| Compound | Functional | Volumetric mass density [g/cm³] |
|---|---|---|
| amorphous Si80Ti14Al6 oxide | an ML model of a learned potential | 2.3 |
| amorphous Ge31As26Se43 | an ML model of a learned potential | 4.5 |
| amorphous magnesium germanium strontium oxynitride (Mg₀.₅₁Ge₀.₄Sr₀.₀₉O₁.₂₇₈N₀.₀₈₂) | an ML model of a learned potential | 3.6 |
| amorphous Mg₀.₄₂Al₀.₃Si₀.₂₈O₁.₄₃ | an ML model of a learned potential | 2.7 |
| amorphous Ge21S29Se50 | an ML model of a learned potential | 3.3 |
| amorphous Si22Ge24Te31Se23 | an ML model of a learned potential | 4.3 |
| amorphous Sb36As64 | an ML model of a learned potential | 5.4 |
| amorphous Sb60Al33Sc7 oxynitride with 10% N | an ML model of a learned potential | 4.5 |
| amorphous lanthanum-selenium (25 at.% La and 75 at.% Se) | an ML model of a learned potential | 5.2 |
| amorphous Te₀.₆₂Y₀.₃₃Sr₀.₀₅O₁.₇₈ | an ML model of a learned potential | 4.8 |
| amorphous magnesium silicon lanthanum oxynitride (Mg₀.₅₃Si₀.₃₉La₀.₀₈O₀.₇₇₆N₀.₄₃₆) | an ML model of a learned potential | 3.3 |
| amorphous germanium aluminum lanthanum oxynitride (Ge₀.₆₅Al₀.₂₃La₀.₁₂O₁.₁₉₅N₀.₄₂) | an ML model of a learned potential | 4.2 |
| amorphous Te₀.₄₄S₀.₃₅Si₀.₂₁ | an ML model of a learned potential | 3.6 |
| amorphous S₀.₄₇Ge₀.₄₁As₀.₁₂ | an ML model of a learned potential | 3.6 |
| amorphous Si₀.₇₇La₀.₂₃Ox | an ML model of a learned potential | 3.2 |
| amorphous Si71Ta22Al7 oxynitride with 34% N | an ML model of a learned potential | 3.9 |
| a-Al₂O₃-La₂O₃-TiO₂ (molar ratio 36.3:25:38.7) | an ML model of a learned potential | 4.5 |
| amorphous silicon yttrium oxynitride (Si₀.₉₅Y₀.₀₅O₁.₀₅N₀.₆₁₇) | an ML model of a learned potential | 2.7 |
| amorphous silicon tantalum aluminum oxynitride (Si₀.₈₁Ta₀.₁₁Al₀.₀₈O₁.₁₁₅N₀.₆) | an ML model of a learned potential | 3.3 |
| amorphous Sb₀.₄₁Se₀.₂₄As₀.₁₉Te₀.₁₆ | an ML model of a learned potential | 5.6 |
| amorphous silicon tantalum oxynitride (Si₀.₅₅Ta₀.₄₅O₁.₇₈₈N₀.₂₉₁) | an ML model of a learned potential | 4.6 |
| amorphous S₀.₄₆Sb₀.₂₆Ge₀.₁₉Ga₀.₀₉ | an ML model of a learned potential | 4.2 |
| a-SiO₂-SrO-TiO₂ (molar ratio 53:35:12) | an ML model of a learned potential | 3.3 |
| amorphous As18Sc7Se48Te27 | an ML model of a learned potential | 4.7 |
| amorphous silicon aluminum yttrium oxynitride (Si₀.₆₇Al₀.₂₈Y₀.₀₅O₀.₉₁₇N₀.₆₁₂) | an ML model of a learned potential | 2.9 |
| amorphous Se₀.₈₂As₀.₁₁S₀.₀₇ | an ML model of a learned potential | 4.0 |
| amorphous La₀.₅₃Ta₀.₃₇Sc₀.₁O₁.₈₇ | an ML model of a learned potential | 6.1 |
| amorphous silicon strontium yttrium titanium oxynitride (Si₀.₆₂Sr₀.₁₅Y₀.₁₄Ti₀.₀₉O₀.₉₀₉N₀.₅₈₁) | an ML model of a learned potential | 3.5 |
| amorphous Ge₀.₆₃Y₀.₃₅Sr₀.₀₂O₁.₈ | an ML model of a learned potential | 4.2 |
| amorphous Ge₀.₅₆Se₀.₃₁Ga₀.₀₉Si₀.₀₄ | an ML model of a learned potential | 4.7 |
| amorphous Si53Y32Sc15 oxide | an ML model of a learned potential | 3.5 |
| amorphous Se₀.₄₅Ge₀.₂₅Te₀.₁₇Si₀.₁₃ | an ML model of a learned potential | 4.2 |